Rough figures, taken from calculations and perturbed at random

With approximate r2SCAN meta-GGA, we obtain for vacancy-mediated P diffusion on the N sublattice in wurtzite gallium nitride (1+ charge state) a migration barrier (in all three dimensions) of 4.07 eV.
Calculations on B interstitial migration in rhombohedral yttrium oxyfluoride (3+ charge state) with approximate HSE06 hybrid DFT (remark: In r2SCAN a form with the displaced host atom further from the guest, or the host further rearranged, lies up to 0.2 eV below the lowest compact form; In r2SCAN the search met a form with two or more host atoms on other elements' sites, 1.2 eV under the path's top) yield a migration barrier (within the (0 0 1) plane) of 1.23 eV.
Calculations on Pt interstitial migration in bixbyite indium oxide (2+ charge state) with approximate HSE06 hybrid DFT (remark: r2SCAN's barrier changed by +0.32 eV from the smaller supercell to the larger, so it may not be converged in the cell's size) yield a migration barrier (in all three dimensions) of 1.27 eV.
With approximate r2SCAN meta-GGA, we obtain for Sn interstitial migration in zincblende boron nitride (2+ charge state) a migration barrier (in all three dimensions) of 6.8 eV.
With approximate HSE06 hybrid DFT, we obtain for As interstitial migration in zincblende zinc selenide (1+ charge state) a migration barrier (in all three dimensions) of 0.8 eV.
With approximate HSE06 hybrid DFT, we obtain for Ru migration by the interstitial mechanism in Y3Al5O12 [Ia-3d] (garnet, charge +4, unpaired electrons: 2) (remark: In r2SCAN a form with the displaced host atom further from the guest, or the host further rearranged, lies up to 0.2 eV below the lowest compact form) a migration barrier (in all three dimensions) of 1.72 eV.
Calculations on F migration by the interstitial mechanism in BAs [F-43m] (zinc-blende, charge -1) with approximate r2SCAN meta-GGA yield a migration barrier (in all three dimensions) of 0.63 eV.
Calculations on Zn interstitial migration in orthorhombic disilicon dinitride oxide (neutral charge state) with approximate HSE06 hybrid DFT yield a migration barrier (along [0 0 1]) of 0.37 eV.
With approximate r2SCAN meta-GGA, we obtain for Au interstitial migration in wurtzite aluminum nitride (1+ charge state) a migration barrier (within the (0 0 1) plane) of 1.57 eV.
Calculations on He interstitial migration in fcc aluminum with approximate r2SCAN meta-GGA yield a migration barrier (in all three dimensions) of 0.33 eV.